AuIr on amorphous Al2O3 with 4.5 O/nm² between them by ML-r2SCAN (remark: a learned potential made the glass; this method failed a lab check) → effective work function (EWF) 6.12 eV
IrSc on a-HfO2 by ML-r2SCAN (remark: a learned potential made the glass; this method failed a lab check) → effective work function (EWF) 3.62 eV
crystalline Au3Ti on a-HfO2, with 7 O/nm² at the interface by ML-r2SCAN (remark: a learned potential made the glass; this method failed a lab check) → effective work function (EWF) 5.12 eV
crystalline NbW on a-ZrO2 by ML-r2SCAN (remark: a learned potential made the glass; this method failed a lab check) → effective work function (EWF) 3.79 eV
crystalline ScTi on a-ZrO2 by ML-r2SCAN (remark: a learned potential made the glass; this method failed a lab check) → effective work function (EWF) 3.50 eV
crystalline W3Y on a-HfO2, with 7 O/nm² at the interface by ML-r2SCAN (remark: a learned potential made the glass; this method failed a lab check) → effective work function (EWF) 3.56 eV
Ag3Ga on a-ZrO2 by ML-r2SCAN (remark: a learned potential made the glass; this method failed a lab check) → effective work function (EWF) 4.02 eV
Cr3Cu on amorphous HfO2 by ML-r2SCAN (remark: a learned potential made the glass; this method failed a lab check) → effective work function (EWF) 3.92 eV
LuTi on a-ZrO2, with 4.5 O/nm² at the interface by ML-r2SCAN (remark: a learned potential made the glass; this method failed a lab check) → effective work function (EWF) 3.47 eV
crystalline CuRu on a-ZrO2, with 2 O/nm² at the interface by ML-r2SCAN (remark: a learned potential made the glass; this method failed a lab check) → effective work function (EWF) 4.74 eV
crystalline Cr3Nb on a-ZrO2, with 2 O/nm² at the interface by ML-r2SCAN (remark: a learned potential made the glass; this method failed a lab check) → effective work function (EWF) 3.83 eV
largely disordered Sr3Ag on a-SiO2 by ML-r2SCAN (remark: a learned potential made the glass; this method failed a lab check) → effective work function (EWF) 2.86 eV
crystalline Be on amorphous ZrO2 by ML-r2SCAN (remark: a learned potential made the glass; this method failed a lab check) → effective work function (EWF) 3.92 eV
Tl3Ni on a-ZrO2 by ML-r2SCAN (remark: a learned potential made the glass; this method failed a lab check) → effective work function (EWF) 3.91 eV
Ru3Pb on a-ZrO2, with 4.5 O/nm² at the interface by ML-r2SCAN (remark: a learned potential made the glass; this method failed a lab check) → effective work function (EWF) 4.89 eV
largely disordered La on a-Al2O3 by ML-r2SCAN (remark: a learned potential made the glass; this method failed a lab check) → effective work function (EWF) 3.36 eV
crystalline Ga on a-HfO2 by ML-r2SCAN (remark: a learned potential made the glass; this method failed a lab check) → effective work function (EWF) 3.96 eV
crystalline CrHf on a-HfO2, with 2 O/nm² at the interface by ML-r2SCAN (remark: a learned potential made the glass; this method failed a lab check) → effective work function (EWF) 3.57 eV
crystalline W3TiN4 on amorphous Al2O3 with 7 O/nm² between them by ML-r2SCAN (remark: a learned potential made the glass; this method failed a lab check) → effective work function (EWF) 5.68 eV
crystalline TlNb on a-ZrO2 by ML-r2SCAN (remark: a learned potential made the glass; this method failed a lab check) → effective work function (EWF) 3.82 eV
BeHf on amorphous Al2O3 with 7 O/nm² between them by ML-r2SCAN (remark: a learned potential made the glass; this method failed a lab check) → effective work function (EWF) 3.53 eV
crystalline Ni3Ta on a-HfO2, with 7 O/nm² at the interface by ML-r2SCAN (remark: a learned potential made the glass; this method failed a lab check) → effective work function (EWF) 4.64 eV
Zn3La on a-Al2O3 by ML-r2SCAN (remark: a learned potential made the glass; this method failed a lab check) → effective work function (EWF) 3.43 eV
crystalline RuW on a-Al2O3 by ML-r2SCAN (remark: a learned potential made the glass; this method failed a lab check) → effective work function (EWF) 4.51 eV
TcTi on a-ZrO2, with 4.5 O/nm² at the interface by ML-r2SCAN (remark: a learned potential made the glass; this method failed a lab check) → effective work function (EWF) 3.95 eV
crystalline Pd3Al on a-ZrO2 by ML-r2SCAN (remark: a learned potential made the glass; this method failed a lab check) → effective work function (EWF) 4.50 eV
BaNb on a-ZrO2, with 7 O/nm² at the interface by ML-r2SCAN (remark: a learned potential made the glass; this method failed a lab check) → effective work function (EWF) 3.45 eV
crystalline RuWC2 on amorphous HfSiO4 by ML-r2SCAN (remark: a learned potential made the glass; this method failed a lab check) → effective work function (EWF) 4.68 eV
Cr3Ru on amorphous ZrO2 by ML-r2SCAN (remark: a learned potential made the glass; this method failed a lab check) → effective work function (EWF) 4.17 eV
crystalline Mo3PtC4 on amorphous HfSiO4 by ML-r2SCAN (remark: a learned potential made the glass; this method failed a lab check) → effective work function (EWF) 4.67 eV
Ta3Ga on a-Al2O3 by ML-r2SCAN (remark: a learned potential made the glass; this method failed a lab check) → effective work function (EWF) 3.98 eV
crystalline PtTi on a-Al2O3 by ML-r2SCAN (remark: a learned potential made the glass; this method failed a lab check) → effective work function (EWF) 4.17 eV